crystal; method; remark; CBO (insulator relative to the semiconductor) [eV]
amorphous Ti0.8Nb0.2O2.1 on Si; ML-r2SCAN with hybrid band edges; "a learned potential made the glass; this method failed a lab check"; 0.1
amorphous SrO on InGaAs2; ML-r2SCAN with hybrid band edges; "a learned potential made the glass; this method failed a lab check"; 1.8
a-Ho0.6Hf0.4O1.7 on top of 4H-SiC; ML-r2SCAN with hybrid band edges; "a learned potential made the glass; this method failed a lab check; 4f levels left out"; 0.3
a-YTe0.91N0.39 on top of 3C-SiC; ML-r2SCAN with hybrid band edges; "a learned potential made the glass; this method failed a lab check"; 1.4
amorphous Si0.6Al0.4O1.8 on AlGaAs2; ML-r2SCAN with hybrid band edges; "a learned potential made the glass; this method failed a lab check"; 2.5
amorphous Y0.8Bi0.2S1.5 on 4H-SiC; ML-r2SCAN with hybrid band edges; "a learned potential made the glass; this method failed a lab check"; -0.2
a-Zr0.6Nb0.4O2.2 on top of indium phosphide; ML-r2SCAN with hybrid band edges; "a learned potential made the glass; this method failed a lab check"; 1.6
a-Hf0.5Zr0.5O1.45N0.36 on top of 4H-SiC; ML-r2SCAN with hybrid band edges; "a learned potential made the glass; this method failed a lab check"; 0.1
a-Eu0.8B0.2O1.5 on top of 1L tungsten diselenide; ML-r2SCAN with hybrid band edges; "a learned potential made the glass; this method failed a lab check"; 2.0
a-Ga0.8Si0.2O1.6 on top of 4H-SiC; ML-r2SCAN with hybrid band edges; "a learned potential made the glass; this method failed a lab check"; -0.5
a-Ba2La2O5 on top of 1L molybdenum disulfide; ML-r2SCAN with hybrid band edges; "a learned potential made the glass; this method failed a lab check"; 3.2
a-Ga2Hf2O7 on top of InGaAs2; ML-r2SCAN with hybrid band edges; "a learned potential made the glass; this method failed a lab check"; 2.1
a-Si0.7Ca0.3O1.7 on top of 3C-SiC; ML-r2SCAN with hybrid band edges; "a learned potential made the glass; this method failed a lab check"; 3.5
a-Ta0.9La0.1O2.4 on top of InAlAs2; ML-r2SCAN with hybrid band edges; "a learned potential made the glass; this method failed a lab check"; 1.0
a-Ti0.6Y0.4O1.8 on top of 1L tungsten diselenide; ML-r2SCAN with hybrid band edges; "a learned potential made the glass; this method failed a lab check"; 0.8
a-Ca2Y2O5 on top of germanium; ML-r2SCAN with hybrid band edges, after melting in r2SCAN; this method failed a lab check; 2.3
a-B0.9Sn0.1O1.45 on top of gallium nitride; ML-r2SCAN with hybrid band edges; "a learned potential made the glass; this method failed a lab check"; 3.1
a-Al0.8Sm0.2O1.09N0.27 on top of 4H-SiC; ML-r2SCAN with hybrid band edges; "a learned potential made the glass; this method failed a lab check; 4f levels left out"; 0.7
a-Nb0.8Mg0.2O1.6N0.4 on top of 4H-SiC; ML-r2SCAN with hybrid band edges; "a learned potential made the glass; this method failed a lab check"; -0.6
a-Sc0.7La0.3O1.5 on top of silicon; ML-r2SCAN with hybrid band edges; "a learned potential made the glass; this method failed a lab check"; 1.7
a-Si0.6Tb0.4O1.31N0.33 on top of 4H-SiC; ML-r2SCAN with hybrid band edges; "a learned potential made the glass; this method failed a lab check; 4f levels left out"; 1.6
a-Sb0.8Si0.2O1.6 on top of 1L tungsten diselenide; ML-r2SCAN with hybrid band edges; "a learned potential made the glass; this method failed a lab check"; 0.7
a-Ga0.7Ba0.3O1.35 on top of 4H-SiC; ML-r2SCAN with hybrid band edges; "a learned potential made the glass; this method failed a lab check"; -0.4
a-Sr0.6Zr0.4O1.02N0.25 on top of 4H-SiC; ML-r2SCAN with hybrid band edges; "a learned potential made the glass; this method failed a lab check"; -0.1